ML estimates for possibly hypothetical materials:

KTa0.5Nb0.5O3/PbTiO3 on PbZr0.25Ti0.75O3(001) by an ML model of a dielectric-dependent hybrid with spin–orbit coupling (remark: this method failed a lab check) -> conduction band discontinuity ΔE$_c$ (positive if higher in PbTiO$_3$) 0.21 eV
SrSn$_x$Ti$_{1-x}$O$_3$ (x = 0.25)/KNb$_x$Sb$_{1-x}$O$_3$ (x = 0.75) interface (substrate: AgTa$_{0.25}$Nb$_{0.75}$O$_3$(001)) by an ML model of a dielectric-dependent hybrid with spin–orbit coupling (remark: this method failed a lab check) -> conduction band discontinuity ΔE$_c$ (positive if higher in KNb$_{0.75}$Sb$_{0.25}$O$_3$) -0.75 eV
KTaO$_3$/NaNbO$_3$ interface (substrate: KNbO$_3$(001)) by an ML model of a dielectric-dependent hybrid with spin–orbit coupling (remark: this method failed a lab check) -> conduction band discontinuity ΔE$_c$ (positive if higher in NaNbO$_3$) -0.40 eV
KTaO$_3$/SrHfO$_3$ interface (substrate: AgNbO$_3$(001)) by an ML model of a dielectric-dependent hybrid with spin–orbit coupling (remark: this method failed a lab check) -> conduction band discontinuity ΔE$_c$ (positive if higher in SrHfO$_3$) 2.44 eV
SrZr$_x$Hf$_{1-x}$O$_3$ (x = 0.25)/PbSnO$_3$ interface (substrate: LaScO$_3$(001)) by an ML model of a dielectric-dependent hybrid with spin–orbit coupling (remark: this method failed a lab check) -> conduction band discontinuity ΔE$_c$ (positive if higher in PbSnO$_3$) -2.19 eV
β-(In$_x$Ga$_{1-x}$)$_2$O$_3$ (x = 0.375)/β-AlIn$_x$Ga$_{1-x}$O$_3$ (x = 0.25) interface (substrate: β-Ga$_2$O$_3$(001)) by an ML model of a dielectric-dependent hybrid with spin–orbit coupling (remark: this method failed a lab check) -> conduction band discontinuity ΔE$_c$ (positive if higher in β-AlIn$_{0.25}$Ga$_{0.75}$O$_3$) 1.05 eV
BaTiO$_3$/NaTa$_x$Sb$_{1-x}$O$_3$ (x = 0.5) interface (substrate: LaScO$_3$(001)) by an ML model of a dielectric-dependent hybrid with spin–orbit coupling (remark: this method failed a lab check) -> conduction band discontinuity ΔE$_c$ (positive if higher in NaTa$_{0.5}$Sb$_{0.5}$O$_3$) 0.77 eV
β-AlGaO$_3$/β-Al$_{1.5}$In$_{0.25}$Ga$_{0.25}$O$_3$ interface (substrate: β-In$_{0.25}$Ga$_{1.75}$O$_3$(010)) by an ML model of a dielectric-dependent hybrid with spin–orbit coupling (remark: this method failed a lab check) -> conduction band discontinuity ΔE$_c$ (positive if higher in β-Al$_{1.5}$In$_{0.25}$Ga$_{0.25}$O$_3$) -0.07 eV